At the ML-r²SCAN level, Au1 Se2 Y1 (Ama2) shows an E(VB) − E(VB−1) of 0.046 eV.
According to ML-r²SCAN+rVV10, In2 Pt1 S2 Se2 (C2) has an E(VB) − E(VB−1) of 0.406 eV.